Machine-learning estimates, not calculations

{"compound": "α-Al2O3", "system": "Cl on O's site next to interstitial Cr", "method": "surrogate HSE06", "fixed-charge binding energy (q = -1) [eV]": 1.4}
{"compound": "silicon", "system": "Zn on the Si sublattice and one Mn atom in an interstitial position on neighbouring sites", "method": "surrogate HSE06", "binding energy at E_F = the conduction band's bottom [eV]": 1.32}
{"compound": "HfZrO4", "space_group": "Pc", "system": "substitutional Ga on the Hf sublattice next to a K atom occupying a Zr site, an ordered alloy", "method": "surrogate HSE06", "defect-pair binding energy for Ga_Hf(-1) + K_Zr(+1) → Ga_Hf–K_Zr(0) [eV]": 1.48}
{"compound": "monoclinic HfO2", "system": "Sr_Hf-Fe_i pair", "method": "ML-predicted HSE06", "reaction energy gain for Sr_Hf(-2) + Fe_i(+3) → Sr_Hf–Fe_i(+1) [eV]": 1.96}
{"compound": "wurtzite GaN", "space_group": "P63mc", "system": "Ta on Ga's site next to interstitial vanadium (V, which isn't a vacancy)", "method": "ML-HSE06", "binding energy of the complex (Ta_Ga⁺¹ + vanadium_i⁺¹ ⇌ (Ta_Ga–vanadium_i)⁺², energy released on pairing) [eV]": 0.38}
{"compound": "4H-silicon carbide", "space_group": "P6_3mc", "system": "Sc atom occupying a C lattice site complexed with a vanadium atom occupying a Si lattice site", "method": "ML-HSE06", "E_b for (Sc_C-vanadium_Si)^{2-} formed from Sc_C^{-} + vanadium_Si^{-} (energy released on pairing) [eV]": 0}